Surrogate-model predictions

formula	system	method	migration barrier [eV]
4H-SiC	vacancy-assisted diffusion of substitutional arsenic on silicon sites, charge state +3	ML-r2SCAN	6.26